amorphous Si0.69Zr0.31O2 by ML-r2SCAN with HSE06's shift (remark: a learned potential made the glass; this method failed a lab check) -> predicted Tauc optical gap 5.86 eV
amorphous Bi8In9Se77Si6 by ML-r2SCAN with HSE06's shift (remark: a learned potential made the glass; this method failed a lab check) -> predicted Tauc optical gap 1.38 eV
amorphous Si0.58Ge0.35Sr0.07O1.93 by ML-r2SCAN with HSE06's shift (remark: a learned potential made the glass; this method failed a lab check) -> predicted Tauc optical gap 5.57 eV
amorphous Zr0.48Si0.34Al0.18OxNy (N/(N+O) = 0.07) by ML-r2SCAN with HSE06's shift (remark: a learned potential made the glass; this method failed a lab check) -> predicted Tauc optical gap 4.72 eV